Properties predicted by machine learning for real and hypothetical materials:

Q: What does ML-HSE06+SOC give for AlGaSb (Al content 87.5%)/InAsP (P content 6.25%), strained to InAs (001) (remark: this method failed a lab check)?
A: The ΔEv (Al0.875Ga0.125Sb relative to InAs0.9375P0.0625) is 0.30 eV.

Task: estimate the ML-HSE06+SOC result for Mg0.3125Zn0.6875O/Al0.375Ga0.625N on ZnO(0001) (remark: this method failed a lab check).
Answer: ΔEv (Mg0.3125Zn0.6875O relative to Al0.375Ga0.625N) -0.03 eV

Q: What does ML-HSE06+SOC give for Al0.25Ga0.75As0.875P0.125/ZnSTe (Te content 43.75%), strained to GaAs (001) (remark: this method failed a lab check)?
A: The ΔEv (Al0.25Ga0.75As0.875P0.125 relative to ZnS0.5625Te0.4375) is 0.30 eV.

Task: estimate the ML-HSE06+SOC result for Ge/ZnSeTe (Te content 25%), strained to GaP (110) (remark: this method failed a lab check).
Answer: ΔEv (Ge relative to ZnSe0.75Te0.25) 1.12 eV

Task: estimate the ML-HSE06+SOC result for MgSSe (Se content 6.25%)/Hg0.5Zn0.4375Cd0.0625S, strained to GaAs (001) (remark: this method failed a lab check).
Answer: ΔEv (MgS0.9375Se0.0625 relative to Hg0.5Zn0.4375Cd0.0625S) -1.11 eV

Task: estimate the ML-HSE06+SOC result for CdSSe (Se content 43.75%)/GaSb, strained to InAs (001) (remark: this method failed a lab check).
Answer: ΔEv (CdS0.5625Se0.4375 relative to GaSb) -1.63 eV

Task: estimate the ML-HSE06+SOC result for AlGaAs (Al content 43.75%)/Al0.3125Ga0.6875As0.8125P0.1875, strained to GaAs (001) (remark: this method failed a lab check).
Answer: ΔEv (Al0.4375Ga0.5625As relative to Al0.3125Ga0.6875As0.8125P0.1875) -0.01 eV

Task: estimate the ML-HSE06+SOC result for Hg0.25Cd0.75S0.0625Te0.9375/InSb on In0.875Al0.125Sb(001) (remark: this method failed a lab check).
Answer: ΔEv (Hg0.25Cd0.75S0.0625Te0.9375 relative to InSb) -0.51 eV

Task: estimate the ML-HSE06+SOC result for In0.875Ga0.125As0.4375P0.5625/Al0.5625Ga0.4375As0.25Sb0.75 on InP(001) (remark: this method failed a lab check).
Answer: ΔEv (In0.875Ga0.125As0.4375P0.5625 relative to Al0.5625Ga0.4375As0.25Sb0.75) -0.63 eV

Q: What does ML-HSE06+SOC give for GaN/InGaN (In content 6.25%), strained to AlN (0001) (remark: this method failed a lab check)?
A: The ΔEv (GaN relative to In0.0625Ga0.9375N) is -0.13 eV.

Q: What does ML-HSE06+SOC give for Ge/Hg0.1875Mg0.8125S0.75Se0.25, strained to Ge (110) (remark: this method failed a lab check)?
A: The ΔEv (Ge relative to Hg0.1875Mg0.8125S0.75Se0.25) is 2.23 eV.

Q: What does ML-HSE06+SOC give for SiGe (Ge content 50%)/SiGe (Ge content 96.875%), strained to GaAs (001) (remark: this method failed a lab check)?
A: The ΔEv (Si0.5Ge0.5 relative to Si0.03125Ge0.96875) is -0.33 eV.

Task: estimate the ML-HSE06+SOC result for InAlAs (In content 31.25%)/AlAsSb (Sb content 31.25%), strained to InP (001) (remark: this method failed a lab check).
Answer: ΔEv (In0.3125Al0.6875As relative to AlAs0.6875Sb0.3125) -0.19 eV

Task: estimate the ML-HSE06+SOC result for InGaAs (In content 81.25%)/GaAsP (P content 93.75%), strained to InAs (001) (remark: this method failed a lab check).
Answer: ΔEv (In0.8125Ga0.1875As relative to GaAs0.0625P0.9375) -0.12 eV

Task: estimate the ML-HSE06+SOC result for GaAs0.125Sb0.875/In0.25Ga0.75Sb on In0.625Al0.375As(001) (remark: this method failed a lab check).
Answer: ΔEv (GaAs0.125Sb0.875 relative to In0.25Ga0.75Sb) -0.20 eV

Q: What does ML-HSE06+SOC give for In0.625Al0.375As/CdS on InP(001) (remark: this method failed a lab check)?
A: The ΔEv (In0.625Al0.375As relative to CdS) is 1.24 eV.